Estimated by a model fitted to DFT

Formula	Theory	Remark	Work of separation [J/m²]
β-W(110) on a Cs₂TeCl₆(110) substrate	estimated r2SCAN+rVV10	this method failed a lab check: work of separation	2.07
C2/m CuAl(001) on Pm-3m ThRh3(100)	estimated r2SCAN+rVV10	-	5.74
Sn(101) on a NbRh₃(100) substrate	estimated r2SCAN+rVV10	-	3.65
Pr₂O₂S(011̄1) on a Sb₂S₃(101) substrate	estimated r2SCAN+rVV10	-	0.58
Fm-3m SrF2(110) on Pn-3m Cu2O(110)	estimated r2SCAN+rVV10	-	1.01
TiAl(001) on a PtS(101) substrate	estimated r2SCAN+rVV10	this method failed a lab check: work of separation	3.88
trigonal GeO₂(101̄1) on a CaO(100) substrate	estimated r2SCAN+rVV10	-	1.81
Fd-3m SrPd2(111) on Pm-3m ScAl3(100)	estimated r2SCAN+rVV10	-	2.32
YZn(100) on an In₂S₃(001) substrate	estimated r2SCAN+rVV10	this method failed a lab check: work of separation	3.03
Fm-3m Rh(111) on Pm-3m HfIr3(110)	estimated r2SCAN+rVV10	-	5.21
ThOS(001) on a MgAs₄(100) substrate	estimated r2SCAN+rVV10	-	0.28
TiSi(210) on an YGa₂(112̄0) substrate	estimated r2SCAN+rVV10	-	2.2
Cr₅B₃(112) on a cubic La(111) substrate	estimated r2SCAN+rVV10	-	3.53
V₂AlC(0001) on an AlAsO₄(011̄2) substrate	estimated r2SCAN+rVV10	this method failed a lab check: work of separation	3.58
SrMg(110) on an YbPd(111) substrate	estimated r2SCAN+rVV10	-	2.06
PtGe₂(010) on a bcc W(110) substrate	estimated r2SCAN+rVV10	-	3.58
Pm-3m ZrRh3(111) on Pm-3m HoRh(110)	estimated r2SCAN+rVV10	-	3.58
CaI₂(0001) on a SrAu₂O₄(110) substrate	estimated r2SCAN+rVV10	-	0.53
MgPd(110) on a TaSe₃(101̄) substrate	estimated r2SCAN+rVV10	-	0.8
Pm-3m YMg(110) on I4/mmm HfH2(101)	estimated r2SCAN+rVV10	-	2.11
Os(0001) on a K₂SnCl₆(110) substrate	estimated r2SCAN+rVV10	this method failed a lab check: work of separation	0.52
P2/c ScNbO4(010) on P2/c ScTaO4(010)	estimated r2SCAN+rVV10	-	2.15
Sr₂Ge(001) on a MgTiO₃(011̄2) substrate	estimated r2SCAN+rVV10	-	1.05
ferroelectric orthorhombic HfO₂(110) on a CdCN₂(011̄2) substrate	estimated r2SCAN+rVV10	-	1.73
Ta₅B₆(010) on an ε-GaSe(0001) substrate	estimated r2SCAN+rVV10	this method failed a lab check: work of separation	0.54
P63/mmc Tl(0001) on R-3m TlBiTe2(0001)	estimated r2SCAN+rVV10	this method failed a lab check: work of separation	0.46
Hf₅Te₄(110) on a Fe₃Al(100) substrate	estimated r2SCAN+rVV10	-	2
RuAl(110)/ZrSiO₄(101)	estimated r2SCAN+rVV10	this method failed a lab check: a work of adhesion's change between two substrates	1.36
YGe₃(001) on a CaAgP(101̄0) substrate	estimated r2SCAN+rVV10	this method failed a lab check: work of separation	1.84
TmAu(100) on a CaZn₂P₂(0001) substrate	estimated r2SCAN+rVV10	this method failed a lab check: work of separation	2.08
Al(001)/tetragonal zirconia-type HfO₂(101)	estimated r2SCAN+rVV10	this method failed a lab check: a work of adhesion's change between two substrates	0.84
CdAs₂O₆(101̄0) on a NaF(100) substrate	estimated r2SCAN+rVV10	-	0.3